Estimates, from a fitted model

Columns: ML-estimated C44 [GPa]; ML-estimated ΔH_f [eV/at.]
F<sub>2</sub> is 1.66, -0.22
zirconium phosphide (ZrP<sub>12</sub>) is 25.1, -0.28
Cs<sub>2</sub>Nd<sub>2</sub>NCl<sub>5</sub> is 10.6, -2.3
dysprosium ruthenium oxide (Dy<sub>2</sub>Ru<sub>2</sub>O<sub>7</sub>) is 93, -2.5
praseodymium silicide (PrSi<sub>4</sub>) is 49.2, -0.35
intermetallic Al<sub>0.8</sub>Co<sub>6.32</sub>Ca<sub>0.132</sub>W<sub>0.748</sub> is 132, -0.08
europium strontium oxide (Eu<sub>0.95</sub>Sr<sub>0.05</sub>O<sub>2</sub>) is 52, -2.9
intermetallic Ti<sub>0.4</sub>Al<sub>1.6</sub> is 71, -0.31
Mn0.5Fe0.5 is 140, -0.03
intermetallic ZrNd is 23.7, -0.06
Ca<sub>3</sub>ZnGa<sub>3</sub>PO<sub>7</sub> is 48.8, -2.4
intermetallic MnVW is 107, -0.11
MnAlN2 is 98, -1.0
potassium sodium arsenide (K<sub>0.7</sub>Na<sub>0.3</sub>As) is 10.1, -0.48
europium telluride (Eu<sub>2</sub>Te<sub>3</sub>) is 18.0, -1.6
SrTeF<sub>8</sub> is 16.7, -2.7
SC is 1.29, 0.37
Rb<sub>5</sub>Ge<sub>2</sub>I<sub>3</sub>Br<sub>6</sub> is 5.9, -1.4
intermetallic MnAl<sub>0.25</sub>Ga<sub>0.75</sub>Cu<sub>2</sub> is 87, -0.14
Tm<sub>3</sub>GeAs<sub>3</sub>S<sub>14</sub> is 20.4, -0.9
intermetallic ZrGa<sub>12</sub> is 34.9, -0.20
lithium niobium sulfide (LiNbS<sub>3</sub>) is 22.2, -1.2
GeC is 178, 0.12
MnNb2S6 is 15.0, -1.1
lead magnesium tantalum oxide (PbMg<sub>0.3</sub>Ta<sub>0.7</sub>O<sub>3</sub>) is 74, -2.4
W3As7 is 96, -0.14
Sr<sub>3</sub>BiI<sub>3</sub>F<sub>6</sub> is 14.9, -2.9
KBr0.63Cl0.37 is 5.9, -2.1
strontium silver sulfide (SrAg<sub>2</sub>S<sub>2</sub>) is 20.4, -1.0
neodymium nickel silicide (Nd<sub>4</sub>NiSi) is 22.0, -0.46
Pr2Cu7Si4 is 71, -0.45
K2SBr6 is 9.4, -0.9